# Output of a DFT surrogate

formula	symmetry	functional	hole Frohlich coupling
Ge1 Mo1 O14 Sc6	#4	ML-DFT (r2SCAN)	5.5
Ca1 Ni3 O4	#65	ML-DFT (r2SCAN)	2.08
As4 Se8 Si1	#216	ML-r2SCAN+rVV10 and r2SCAN	0.81
Ba1 Mg1 Te2	#62	ML-r2SCAN+rVV10 and r2SCAN	2.11
RbCu3Se2	C2/m	ML-DFT (r2SCAN)	1.71
Mn1 P1 Se1	#198	ML-DFT (r2SCAN)	0.291
Ba1 Ca4 Se5	#12	ML-r2SCAN+rVV10 and r2SCAN	1.92
S3 Sn1 Te1	#39	ML-r2SCAN+rVV10 and r2SCAN	1.28